Output of a DFT surrogate for possibly hypothetical materials (not first-principles results)

With ML-r2SCAN+U+rVV10, we obtain for tetragonal TlCuCoCl4 (space group I-4) an electron effective mass along c of 21.3 m₀.

Calculations on triclinic MgAl2SnO6 (space group P-1) with ML-r²SCAN yield an energy separation between the two highest valence bands of 0.079 eV.

Calculations on TaTi6Cu6Rh3 (space group Cmm2) with ML-r²SCAN yield an ε_2^inter(1.25 eV) of 36.8.

Calculations on orthorhombic MoAl2Rh (space group Pmm2) with ML-r²SCAN yield a perceptual lightness L* of 76.5.